Rough figures, taken from calculations and perturbed at random

compound	space group	case	theory	remark	result
alpha-SnO	P4/nmm	Ga on Sn's site next to interstitial H	approximate HSE	-	binding energy of the complex (Fermi level in the middle of the gap, energy cost of separating the pair) 1.71 eV
4H-carborundum	-	substitutional boron impurity at the silicon site adjacent to the hydrogen interstitial	approximate HSE	-	binding energy of the complex (Fermi level at the conduction band minimum, energy cost of separating the pair) -0.46 eV
ferroelectric orthorhombic hafnium dioxide	-	substitutional titanium impurity at the hafnium site adjacent to a substitutional zirconium impurity at the hafnium site	approximate HSE	the host may rearrange around Ti_Hf(+2)	binding energy of the complex (Fermi level at the host's own trapped hole's level, energy cost of separating the pair) -0.2 eV
monoclinic zirconium oxide	-	substitutional lanthanum impurity at the zirconium site adjacent to a substitutional nitrogen impurity at the oxygen site	approximate HSE	the host may rearrange around La_Zr–N_O(+5); La_Zr–N_O(+5) may not be converged; the host may rearrange around La_Zr–N_O(+4)	E$_{CBM}$ - E(5+/4+) 4.45 eV
elemental silicon	-	substitutional gold impurity adjacent to a substitutional tellurium impurity	approximate HSE	-	E(+/0) - E$_{VBM}$ 0.78 eV
rutile titanium(IV) oxide	-	Na$_{\mathrm{i}}$ diffusion, q = +1	approximate r²SCAN	-	migration energy (E$_m$) parallel to [0 0 1] 0.21 eV
θ-aluminium oxide	-	substitutional gallium impurity at the aluminum site adjacent to a substitutional gallium impurity at the aluminum site	approximate HSE	some electrons of Ga_Al–Ga_Al(-2) may be the host's own; the host may rearrange around Ga_Al–Ga_Al(-2)	binding energy of the complex ((Ga$_{\mathrm{Al}}$–Ga$_{\mathrm{Al}}$)′′ from Ga$_{\mathrm{Al}}^{×}$ + Ga$_{\mathrm{Al}}^{×}$ + 2 e⁻, energy cost of separating the pair) 0.32 eV
gallium mononitride	-	substitutional iron impurity at the gallium site adjacent to the fluorine interstitial	approximate HSE	Fe_Ga–F_i(+1) can rearrange into a lower defect; Fe_Ga–F_i can rearrange into a lower defect	E(+/0) - E$_{VBM}$ -0.46 eV
α-quartz silicon(IV) oxide	#154	substitutional magnesium impurity at the silicon site adjacent to a substitutional nitrogen impurity at the oxygen site	approximate HSE	Mg_Si–N_O can rearrange into a lower defect; the host may rearrange around Mg_Si(0)	binding energy of the complex ((Mg$_{\mathrm{Si}}$–N$_{\mathrm{O}}$)$^{×}$ from Mg$_{\mathrm{Si}}^{×}$ + N$_{\mathrm{O}}^{×}$, energy cost of separating the pair) 2.33 eV
hafnium zirconate	#7	zirconium vacancy adjacent to the hydrogen interstitial, modeled as an ordered alloy	approximate HSE	the host may rearrange around v_Zr–H_i(+2); a lower state of v_Zr–H_i(+2) may be missing; v_Zr(0) can rearrange into a lower defect; the host may rearrange around v_Zr(0); v_Zr can rearrange into a lower defect	binding energy of the complex ((V$_{\mathrm{Zr}}$–H$_{\mathrm{i}}$)$^{••}$ from V$_{\mathrm{Zr}}^{×}$ + H$_{\mathrm{i}}^{•}$ + h⁺, energy cost of separating the pair) 1.52 eV
LaAlO3	R-3c	Au migration by the interstitial mechanism, rhombohedral, charge +3	approximate r²SCAN	-	E$_{mig}$ for 3D diffusion 2.76 eV
rutile GeO2	P42/mnm	As on Ge's site next to Sb on Ge's site	approximate HSE	-	binding energy of the complex ((As$_{\mathrm{Ge}}$–Sb$_{\mathrm{Ge}}$)$^{×}$ from As$_{\mathrm{Ge}}$′ + Sb$_{\mathrm{Ge}}^{•}$, energy cost of separating the pair) 0.7 eV
germanium	-	substitutional carbon impurity adjacent to a substitutional carbon impurity	approximate HSE	-	E(2-/3-) - E$_{VBM}$ 0.78 eV
gallium monoarsenide	-	substitutional tin impurity at the gallium site adjacent to the arsenic vacancy	approximate HSE	Sn_Ga–v_As(-1) can rearrange into a lower defect; Sn_Ga–v_As can rearrange into a lower defect; v_As can rearrange into a lower defect	binding energy of the complex ((Sn$_{\mathrm{Ga}}$–V$_{\mathrm{As}}$)′ from Sn$_{\mathrm{Ga}}^{•}$ + V$_{\mathrm{As}}$′ + e⁻, energy cost of separating the pair) 1.24 eV
gallium(III) antimonide	-	substitutional beryllium impurity at the gallium site adjacent to the gallium vacancy	approximate HSE	-	binding energy of the complex (Fermi level at the conduction band minimum, energy cost of separating the pair) -0.67 eV
wurtzite AlN	P63mc	Ge on Al's site next to a vacancy of Al	approximate HSE	-	E$_{CBM}$ - E(+/0) 4.51 eV
2H-tungsten(IV) selenide	-	substitutional phosphorus impurity at the selenium site adjacent to a substitutional phosphorus impurity at the selenium site	approximate HSE	P_Se–P_Se(-2) has its parts in two layers	binding energy of the complex ((P$_{\mathrm{Se}}$–P$_{\mathrm{Se}}$)′′ from P$_{\mathrm{Se}}$′ + P$_{\mathrm{Se}}$′, energy cost of separating the pair) -0.2 eV
indium monophosphide	-	substitutional nitrogen impurity at the phosphorus site adjacent to a substitutional silicon impurity at the indium site	approximate HSE	-	binding energy of the complex (neutral pair from neutral constituents, energy cost of separating the pair) 0.29 eV
cubic yttrium(III) oxide	#206	substitutional germanium impurity at the yttrium site adjacent to a substitutional germanium impurity at the yttrium site	approximate HSE	some electrons of Ge_Y–Ge_Y(-4) may be the host's own; the host may rearrange around Ge_Y–Ge_Y(-4); some electrons of Ge_Y(-2) may be the host's own	binding energy of the complex ((Ge$_{\mathrm{Y}}$–Ge$_{\mathrm{Y}}$)′′′′ from Ge$_{\mathrm{Y}}$′′ + Ge$_{\mathrm{Y}}$′′, energy cost of separating the pair) -0.04 eV
rutile tin(IV) oxide	-	Au$_{\mathrm{i}}$ diffusion, q = +1	approximate r²SCAN	-	migration energy (E$_m$) parallel to [0 0 1] 0.39 eV
hexagonal lanthanum(III) oxide	-	substitutional nitrogen impurity at the oxygen site adjacent to a substitutional yttrium impurity at the lanthanum site	approximate HSE	the host may rearrange around N_O–Y_La(+5); N_O–Y_La(+5) may not be converged; the host may rearrange around N_O–Y_La(+4)	E$_{CBM}$ - E(5+/4+) 4.22 eV
InGaZnO4	P2/m	Li on Zn's site next to interstitial F, an ordered alloy	approximate HSE	Li_Zn–F_i(+2) can rearrange into a lower defect; Li_Zn–F_i can rearrange into a lower defect	E(2+/+) - E$_{VBM}$ -0.17 eV
BeO	P63mc	F migration by the interstitial mechanism, wurtzite, charge +1	approximate r²SCAN	At the highest saddle the closed shell isn't the lowest electronic state	E$_{mig}$ for 3D diffusion 2.45 eV
diamond (carbon)	-	substitutional arsenic impurity adjacent to a lattice vacancy	approximate HSE	-	E(+/0) - E$_{VBM}$ -0.47 eV
bixbyite In2O3	Ia-3	C on O's site next to Mo on In's site	approximate HSE	a level of C_O–Mo_In may be missing	E(3+/+) - E$_{VBM}$ 1.7 eV
beta-gallia	-	substitutional fluorine impurity at the oxygen site adjacent to the gallium vacancy	approximate HSE	-	E(-/2-) - E$_{VBM}$ 1.98 eV
aluminium arsenide	-	substitutional carbon impurity at the arsenic site adjacent to a substitutional oxygen impurity at the arsenic site	approximate HSE	-	binding energy of the complex ((C$_{\mathrm{As}}$–O$_{\mathrm{As}}$)′′ from C$_{\mathrm{As}}$′ + O$_{\mathrm{As}}$′, energy cost of separating the pair) 0.01 eV
GaP	F-43m	N migration by the interstitial mechanism, zinc-blende, charge 0, unpaired electrons: 1	approximate r²SCAN	-	E$_{mig}$ for 3D diffusion 1 eV
2H-MoS2	P63/mmc	Nb on Mo's site next to P on S's site	approximate HSE	-	E(0/-) - E$_{VBM}$ 0.29 eV
hafnon (hafnium(IV) silicate)	-	silicon-on-hafnium antisite defect adjacent to a substitutional titanium impurity at the hafnium site	approximate HSE	Si_Hf–Ti_Hf(-4) may not be converged	binding energy of the complex ((Si$_{\mathrm{Hf}}$–Ti$_{\mathrm{Hf}}$)′′′′ from Si$_{\mathrm{Hf}}$′′ + Ti$_{\mathrm{Hf}}$′′, energy cost of separating the pair) -0.68 eV
LiTaO3	R3c	Co migration by the interstitial mechanism, rhombohedral, charge +3	approximate HSE	At the highest saddle the closed shell isn't the lowest electronic state; If the spin changes on the way, to 2 unpaired electrons, the barrier in r2SCAN could be as low as 1.93 eV; If the spin changes on the way, to 2 unpaired electrons, the barrier in HSE06 could be as low as 1.76 eV; If the spin changes on the way, to 4 unpaired electrons, the barrier in r2SCAN in the smaller cell could be as low as 2.35 eV	E$_{mig}$ for 3D diffusion 2.85 eV
zinc-blende ZnSe	F-43m	vacancy of Se next to a vacancy of Zn	approximate HSE	-	E(+/0) - E$_{VBM}$ 0.26 eV